ErNiSnF [P-3m1], (01-12) surface by ML-RPBE → adsorption energy of atomic hydrogen at the GGA-RPBE level -0.20 eV
Ni5PtGa4 [P4/mmm], (104) surface by ML-RPBE → adsorption energy of atomic hydrogen at the GGA-RPBE level -0.42 eV
Rh2FeIn [I4/mmm], (101) slab by ML-RPBE → adsorption energy of atomic hydrogen at the GGA-RPBE level -0.42 eV
V6AlBi [P-3m1], (20-21) slab by ML-RPBE → adsorption energy of atomic hydrogen at the GGA-RPBE level -0.93 eV
TaRh2Sn [I4/mmm], (112) slab by an ML model of the study of adsorption in HSE06+D4 (starting from r²SCAN's structures) → H* adsorption energy ΔE_ads (hybrid DFT, HSE06+D4) -0.72 eV
TaGe2 [Cmcm], (130) slab by an ML model of the study of adsorption in HSE06+D4 (starting from r²SCAN's structures) → S* adsorption energy ΔE_ads (hybrid DFT, HSE06+D4) -1.82 eV
VIn3WO11 [P-42m], (111) slab by ML-DFT (r2SCAN) → oxygen adsorption energy calculated with the r²SCAN functional 2.64 eV
Li4MgN2 [Cmcm], (130) slab by an ML model of the study of adsorption in HSE06+D4 (starting from r²SCAN's structures) → E_ads of OH (HSE06+D4) -0.89 eV
LiTa3N4 [Pm-3m], (100) slab by ML-RPBE → adsorption energy of atomic oxygen at the GGA-RPBE level -1.20 eV
Mn3Ta [Fm-3m], (100) surface by an ML model of the study of adsorption in HSE06+D4 (starting from r²SCAN's structures) → Cl* adsorption energy ΔE_ads (hybrid DFT, HSE06+D4) -2.31 eV
NdCoSb2 [P4/nmm], (101) slab by ML-RPBE → adsorption energy of atomic nitrogen at the GGA-RPBE level 0.12 eV
VMoB2 [Pmc2_1], (130) slab by an ML model of the study of adsorption in HSE06 (starting from r²SCAN's structures) → HSE06 adsorption energy of CH3 0.05 eV
SrCa2P2 [I4/mmm], (103) surface by ML-RPBE → adsorption energy of atomic nitrogen at the GGA-RPBE level 0.45 eV
YZr3Ru4 [R-3m], (01-18) slab by an ML model of the study of adsorption in HSE06+D4 (starting from r²SCAN's structures) → H* adsorption energy ΔE_ads (hybrid DFT, HSE06+D4) -1.32 eV
MgCr4S8 [R3m], (01-18) surface by ML-RPBE → adsorption energy of atomic oxygen at the GGA-RPBE level 0.79 eV
ordered In0.8Ga0.2 [P-1], (100) slab by ML-RPBE → DFT-RPBE CH adsorption energy 2.39 eV